Crystal & Theory & Remark & Elastic modulus [GPa] \\
\hline
SiAsSe glass (atomic ratio Si:As:Se = 34:14:52) & ML-r2SCAN+rVV10 & a learned potential made the glass & 18.5 \\
In–W–Al–Ga–O glass (23.2 at.% In, 5.2 at.% W, 4.8 at.% Al, 3.7 at.% Ga and 63.1 at.% O) & ML-r2SCAN+rVV10 & a learned potential made the glass & 100 \\
SiBP glass (atomic ratio Si:B:P = 19:25:56, 2.917 g/cc) & ML-r2SCAN+rVV10 & a learned potential made the glass & 171 \\
GeTeS glass (atomic ratio Ge:Te:S = 12:72:16) & ML-r2SCAN+rVV10 & a learned potential made the glass & 18.9 \\
Sn–In–Ga–O glass (23.6 at.% Sn, 7.8 at.% In, 3.9 at.% Ga and 64.7 at.% O) & ML-r2SCAN+rVV10 & a learned potential made the glass & 125 \\
Si–B–O–N glass (21.8 at.% Si, 15.8 at.% B, 53.1 at.% O and 9.4 at.% N) & ML-r2SCAN+rVV10 & a learned potential made the glass & 60 \\
non-crystalline CoHfZrAl (atomic ratio Co:Hf:Zr:Al = 49:39:8:4) & ML-r2SCAN & a learned potential made the glass; the modulus is about 15% above a fully relaxed glass's & 110 \\
Hf–Zr–Ge–O glass (20.7 at.% Hf, 6.7 at.% Zr, 6 at.% Ge and 66.7 at.% O) & ML-r2SCAN+rVV10 & a learned potential made the glass & 133 \\
Hf–Al–Ba–Sr–O glass (20.2 at.% Hf, 7.2 at.% Al, 5.3 at.% Ba, 5.3 at.% Sr and 61.9 at.% O) & ML-r2SCAN+rVV10 & a learned potential made the glass & 99 \\
Si–Ca–O–N glass (34 at.% Si, 6.5 at.% Ca, 29.8 at.% O and 29.8 at.% N) & ML-r2SCAN+rVV10 & a learned potential made the glass & 137 \\
amorphous Si70Zr24Ga6 oxide & ML-r2SCAN+rVV10 & a learned potential made the glass & 69 \\
Si–Mg–O–N glass (34.59 at.% Si, 0.71 at.% Mg, 54.35 at.% O and 10.35 at.% N) & ML-r2SCAN+rVV10 & a learned potential made the glass & 93 \\